Estimates from a network trained on simulations for possibly hypothetical materials.

Crystal & Space group & System & Theory & Remark & Result \\
\hline
CaO & F-43m & interstitial Ca & ML-r2SCAN with HSE06 band edges & further charges may be stable & charge-state transition level (1+/0) referenced to the VBM 4.84 eV \\
Sr₁₂Bi₃Te₂₀Pb₆O₁₀ & P1 & (110) slab & ML-r²SCAN & - & E_surf 0.32 J/m² \\